Surrogate-model predictions

surrogate r2SCAN+rVV10 run on Mo3Ge(100) (Pm-3n) on top of Ag2O(100) (Pn-3m) (remark: this method failed a lab check: work of separation) finished: work of separation W_sep = 3.88 J m⁻²
surrogate r2SCAN+rVV10 run on Th(110) (Fm-3m) on top of K3AuO(100) (Pm-3m) (remark: this method failed a lab check: work of separation) finished: work of separation W_sep = 1.47 J m⁻²
surrogate r2SCAN+rVV10 run on Pb2ZrTiO6(110) (I4mm) [perovskite (100)] on top of Cu3TaSe4(100) (P-43m) finished: work of separation W_sep = 0.93 J m⁻²
surrogate r2SCAN+rVV10 run on Pnma SrNbO3(010) on Im-3m Li(100) finished: work of separation W_sep = 1.25 J m⁻²
surrogate r2SCAN+rVV10 run on Zn(0001)–B-terminated VB2(0001) interface (remark: this method has passed no lab check, and failed one on pairs that react) finished: work of separation W_sep = 1.79 J m⁻²
surrogate r2SCAN+rVV10 run on Cu(111) on InTaO4(010) (wolframite structure) (remark: this method failed a lab check: a work of adhesion's change between two substrates) finished: work of separation W_sep = 1.38 J m⁻²
surrogate r2SCAN+rVV10 run on LaB6(111) (Pm-3m) on top of PtSe2(0001) (P-3m1) finished: work of separation W_sep = 0.66 J m⁻²
surrogate r2SCAN+rVV10 run on PtGe2(110) (Pnnm) on top of Mg2GeO4(110) (Fd-3m) (remark: this method failed a lab check: work of separation) finished: work of separation W_sep = 1.67 J m⁻²
surrogate r2SCAN+rVV10 run on I4/mcm Cr5B3(001) on F-43m GaAs(100) (remark: this method failed a lab check: work of separation) finished: work of separation W_sep = 3.74 J m⁻²
surrogate r2SCAN+rVV10 run on P63/mmc Mg(10-10) on Fm-3m K2S(111) (remark: this method failed a lab check: work of separation) finished: work of separation W_sep = 0.39 J m⁻²
surrogate r2SCAN+rVV10 run on SrMg(110) (Pm-3m) on top of ThOTe(001) (P4/nmm) (remark: this method failed a lab check: work of separation) finished: work of separation W_sep = 0.86 J m⁻²
surrogate r2SCAN+rVV10 run on CaCN2(01-12) (R-3m) on top of BaBiO3(10-1) (C2/m) finished: work of separation W_sep = 0.74 J m⁻²
surrogate r2SCAN+rVV10 run on Pm-3m TiRe(100) on P-3m1 Ge2Sb2Te5(0001) (remark: this method failed a lab check: work of separation) finished: work of separation W_sep = 2.36 J m⁻²
surrogate r2SCAN+rVV10 run on PrB6(111) (Pm-3m) on top of Cr3C(010) (Pnma) finished: work of separation W_sep = 3.99 J m⁻²
surrogate r2SCAN+rVV10 run on Sr(0001) (P63/mmc) on top of ZnS(110) (F-43m) (remark: this method failed a lab check: work of separation) finished: work of separation W_sep = 1.07 J m⁻²
surrogate r2SCAN+rVV10 run on Ta2Ni(110) (I4/mcm) on top of Ga(001) (Cmce) finished: work of separation W_sep = 3.71 J m⁻²